Surrogate-model predictions

{"formula": "Pm-3n V3Si(110) on P213 RuSi(110)", "xc": "ML-predicted r2SCAN+rVV10", "remark": "this method failed a lab check: work of separation", "W_sep [J m-2]": 5.47}
{"formula": "N-terminated Ti3AlN (001) (antiperovskite type)/Re (0001) interface", "xc": "ML-predicted r2SCAN+rVV10", "remark": "this method has passed no lab check, and failed one on pairs that react", "W_sep [J m-2]": 4.1}
{"formula": "TiO2 (112) (I41/amd) with a Hf (0001) overlayer", "xc": "ML-predicted r2SCAN+rVV10", "remark": "this method failed a lab check: work of separation", "W_sep [J m-2]": 3.09}
{"formula": "AlP (110) with a Ni3Se2 (10-11) overlayer", "xc": "ML-predicted r2SCAN+rVV10", "remark": "this method failed a lab check: work of separation", "W_sep [J m-2]": 0.78}
{"formula": "Pm-3m CsPbCl3(100) on Cmce BaB2Se6(001)", "xc": "ML-predicted r2SCAN+rVV10", "W_sep [J m-2]": 0.31}
{"formula": "B-terminated NbB2 (0001) (aluminium diboride type)/RuAl (110) interface", "xc": "ML-predicted r2SCAN+rVV10", "remark": "this method has passed no lab check, and failed one on pairs that react", "W_sep [J m-2]": 4.31}
{"formula": "Sc2C (0001) with a CuAl2 (101) overlayer", "xc": "ML-predicted r2SCAN+rVV10", "W_sep [J m-2]": 2.87}
{"formula": "Re (10-10) with a BaAg2 (112) overlayer", "xc": "ML-predicted r2SCAN+rVV10", "W_sep [J m-2]": 2.42}
{"formula": "AgTaF6 (001) with a RuIn3 (001) overlayer", "xc": "ML-predicted r2SCAN+rVV10", "W_sep [J m-2]": 1.28}
{"formula": "Pnma Ni3B(010) on Im-3m V(110)", "xc": "ML-predicted r2SCAN+rVV10", "W_sep [J m-2]": 5.67}
{"formula": "BaZnOS (110) with a Ta2C (10-10) overlayer", "xc": "ML-predicted r2SCAN+rVV10", "remark": "this method failed a lab check: work of separation", "W_sep [J m-2]": 3.27}
{"formula": "ScCl3 (0001) with a Sc3InN (110) overlayer", "xc": "ML-predicted r2SCAN+rVV10", "remark": "this method failed a lab check: work of separation", "W_sep [J m-2]": 0.77}
{"formula": "Fm-3m LuS(100) on Fm-3m LaSb(100)", "xc": "ML-predicted r2SCAN+rVV10", "W_sep [J m-2]": 0.81}
{"formula": "Fm-3m Au(110) on P63/mmc MnTe(0001)", "xc": "ML-predicted r2SCAN+rVV10", "remark": "this method failed a lab check: work of separation", "W_sep [J m-2]": 1.29}
{"formula": "ZrGeTe4 (010) with a SiC2N4 (110) overlayer", "xc": "ML-predicted r2SCAN+rVV10", "W_sep [J m-2]": 0.12}
{"formula": "Bi4Te3 (10-14) with a GeS (100) overlayer", "xc": "ML-predicted r2SCAN+rVV10", "W_sep [J m-2]": 0.33}
{"formula": "GeO2 (0001) (quartz structure)/Ta (110) interface", "xc": "ML-predicted r2SCAN+rVV10", "remark": "this method failed a lab check: a work of adhesion's change between two substrates", "W_sep [J m-2]": 2.11}
{"formula": "YScO3 (100) with a LiPd (10-10) overlayer", "xc": "ML-predicted r2SCAN+rVV10", "remark": "this method failed a lab check: work of separation", "W_sep [J m-2]": 1.58}
{"formula": "Y2SiO5 (−111) (X2 oxyorthosilicate type)/Pd (111) interface", "xc": "ML-predicted r2SCAN+rVV10", "remark": "this method failed a lab check: a work of adhesion's change between two substrates", "W_sep [J m-2]": 1.2}
{"formula": "Nb3Te4 (10-10) with a NbGa3 (112) overlayer", "xc": "ML-predicted r2SCAN+rVV10", "W_sep [J m-2]": 1.54}
{"formula": "ZnCr2O4 (100) with an ErSb (100) overlayer", "xc": "ML-predicted r2SCAN+rVV10", "remark": "this method failed a lab check: work of separation", "W_sep [J m-2]": 2.07}
{"formula": "KO (111) with a Pt2Si (101) overlayer", "xc": "ML-predicted r2SCAN+rVV10", "remark": "this method failed a lab check: work of separation", "W_sep [J m-2]": 0.66}
{"formula": "CaMg2Sb2 (10-11) with a Ta4AlC3 (0001) overlayer", "xc": "ML-predicted r2SCAN+rVV10", "remark": "this method failed a lab check: work of separation", "W_sep [J m-2]": 1.83}
{"formula": "AlF3 (01-12) with a ZrH2 (112) overlayer", "xc": "ML-predicted r2SCAN+rVV10", "remark": "this method failed a lab check: work of separation", "W_sep [J m-2]": 0.96}